A fitted model's guesses for possibly hypothetical materials (not calculations):

With ML-r2SCAN with HSE06 band edges, we obtain for interstitial O in Ge2TaO6 (C2/c) (in the growth that favours it most) (remark: further charges may be stable) a formation energy with Fermi level in mid gap of 1.67 eV.
With ML-r2SCAN+rVV10 with HSE06 band edges, we obtain for Mg on the Y site in orthorhombic CsYZnSe<sub>3</sub> (Cmcm, orthorhombic) (at the chemical potential limit most favorable to the defect) (remark: further charges may be stable) a formation energy with Fermi level in mid gap of -0.06 eV.
With ML-r2SCAN+rVV10, we obtain for In(101) on SnO(001) (litharge structure) (remark: this method failed a lab check) a work of separation of 0.42 J/m².
With ML-HSE06 hybrid DFT, we obtain for Mg on the In site in monoclinic InAl<sub>2</sub>Sb<sub>3</sub> (Cc, monoclinic) (remark: further charges may be stable) a transition level above valence band (0/-1) of 0.02 eV.
With ML-r2SCAN meta-GGA, we obtain for triclinic Cs<sub>2</sub>(O<sub>2</sub>)F<sub>6</sub> (P1, triclinic) (remark: without LO-TO splitting) a highest zone-center phonon of 1148 cm-1.
With ML-r2SCAN+rVV10, we obtain for orthorhombic Sr<sub>2</sub>CaS<sub>3</sub> (Immm, orthorhombic) an electron effective mass of 0.42 m_e.
Calculations on V<sub>Ni</sub> migration in cubic Ni<sub>20</sub>Be<sub>3</sub>B<sub>6</sub> (Fm-3m, cubic) (path: the easiest) with ML-r2SCAN on a learned potential's paths yield a migration barrier of 1.27 eV.
Calculations on Ta on the Ti site in orthorhombic La<sub>2</sub>TiO<sub>5</sub> with ML-DD-RSH-CAM (remark: further charges may be stable) yield a transition level above valence band (+1/0) of 5.40 eV.
With ML-r2SCAN meta-GGA, we obtain for a-N–H (61 at.% N and 39 at.% H, mass density 2.168 g cm⁻³) (remark: a learned potential made the glass) a static dielectric constant of 6.36.
With ML-r2SCAN meta-GGA, we obtain for tetragonal Nb<sub>3</sub>ZnNi<sub>2</sub>Ag<sub>4</sub> (I4/mmm, tetragonal) a predicted band gap of 0.00 eV.
With ML-r2SCAN+rVV10, we obtain for CuInS<sub>2</sub>(110) (I-42d) with a SrTl(110) (Pm-3m) overlayer (remark: this method failed a lab check) a work of separation of 1.48 J/m².
Calculations on orthorhombic Zr<sub>3</sub>P<sub>2</sub>S<sub>2</sub> (Cmmm, orthorhombic) with ML-r2SCAN+rVV10 yield a bulk modulus of 103 GPa.